Formula	Symmetry	Case	Theory	Remark	Result
Al₃B₁₉N₁₆	P3̄m1, no. 164	-	ML-r2SCAN meta-GGA	-	heat of formation -1.12 eV atom⁻¹
La₄PdGe₂ (lanthanum palladium germanide)	I4̄2d, no. 122	Ge–La antisite pair, charge: 0	ML-r2SCAN meta-GGA	-	energy required to interchange two atoms on nearby lattice sites 3.48 eV
non-crystalline (Ta₂O₅)₀.₉₂₃(WO₃)₀.₀₇₇	-	-	ML-r2SCAN with HSE06's shift	a learned potential made the glass; this method failed a lab check	predicted Tauc band gap 4.52 eV
KPrTe₂ (101̄4) deposited on trigonal Si₃N₄ (101̄0)	-	-	ML-r2SCAN+rVV10	this method failed a lab check	W_sep 1.26 J/m2
La₂TbAs₃ (lanthanum terbium arsenide)	P4/mmm, no. 123	-	ML-HSE06 hybrid DFT	4f levels left out	predicted band gap 0.00 eV
Al₀.₆₂₅Ga₀.₃₇₅Sb–AlAs₀.₀₆₂₅Sb₀.₉₃₇₅ heterointerface, pseudomorphic on GaSb(001)	-	-	ML-HSE06 + SOC	this method failed a lab check	ΔEv (first layer relative to the second layer) 0.21 eV
Na₇Pr₇Cr₂Ge₈Mo	P6₃/mmc, no. 194	-	ML-r2SCAN meta-GGA	-	bulk modulus B0 44.1 GPa
PbHf₀.₂₅Ti₀.₇₅O₃–BaTi₀.₇₅Ge₀.₂₅O₃ heterointerface, pseudomorphic on KTa₀.₂₅Nb₀.₇₅O₃(001)	-	-	an ML model of a dielectric-dependent hybrid + SOC	this method failed a lab check	ΔEv (first layer relative to the second layer) 0.83 eV
Rb₆MnO₄ (rubidium manganese oxide)	P6₃mc, no. 186	(101̄0) face	ML-r2SCAN meta-GGA	-	surface energy σ 0.22 J/m2
Sc₂Fe₂Si₂C	C2/m, no. 12	(001) face	ML-RPBE	-	RPBE adsorption energy of H -0.38 eV
ordered Ba₀.₂₅Sr₀.₇₅I	Im3̄m, no. 229	-	ML-r2SCAN meta-GGA	-	bare plasma frequency ωpl 3.35 eV
Ti8As7N	Fm-3m	-	ML-r2SCAN meta-GGA	-	bulk modulus B0 136 GPa
Ca₃Sc₂O₆ (calcium scandium oxide)	I4/mmm, no. 139	-	ML-r2SCAN meta-GGA	-	effective mass of a hole (m*h) 1.28 m_e
crystalline Al₃Ta deposited on HfO₂	-	-	ML-r2SCAN meta-GGA	a learned potential made the glass	unrelaxed Wad 2.14 J/m2
Ag₂ZnSiTe₃S	Cm, no. 8	-	ML-r2SCAN meta-GGA	-	mean κ_lat at room temperature with no phonon–isotope scattering (r2SCAN phonon BTE) 0.89 W/(m·K)
AlSb (001) covered by Nb₂Se₃	-	-	ML-r2SCAN with HSE06 band edges	this method failed a lab check	electron injection barrier 1.13 eV
V₄SnC₂S	P6̄m2, no. 187	(0001) face	ML-r2SCAN meta-GGA	-	surface energy σ 1.14 J/m2
I-42d CuInS2(101) on P3121 Te(10-10)	-	-	ML-r2SCAN+rVV10 with HSE06 band edges	-	ΔEv (film relative to the substrate) -0.69 eV
Cu₆Zn₃Sb₄S₁₂	R3, no. 146	Zn-on-Sb antisite	ML-r2SCAN with HSE06 band edges	further charges may be stable	acceptor level (0/1−) above Ev 0.06 eV
Mg-Rh-Sn compound Mg₈RhSn₂	P4/mbm, no. 127	-	ML-r2SCAN meta-GGA	-	bare plasma frequency ωpl 4.23 eV
Sr₂Zr₃O₁₀ (strontium zirconium oxide)	P3₁12, no. 151	-	ML-r2SCAN+rVV10	-	predicted band gap 3.30 eV
Cd₄OH₆	P6₃mc, no. 186	-	ML-r2SCAN meta-GGA	-	high-frequency dielectric constant ε∞ 5.06
Zr4C2PbP	P-6m2	neutral C vacancy, C-rich	ML-r2SCAN meta-GGA	-	energy of formation 3.14 eV
Ac₂SF₄	R3̄m, no. 166	-	ML-r2SCAN meta-GGA	-	static dielectric constant 13.6